formula & symmetry & system & functional & remark & ΔH_f of the defect at E_F = E_VBM + E_g/2 in its most favorable growth limit [eV] \\
\hline
cadmium selenide (CdSe) & P6_3mc & fluorine substituting for selenium (F_Se) & an ML model of the study of a defect (r²SCAN+rVV10, against HSE06's band edges) & further charges may be stable & 0.69 \\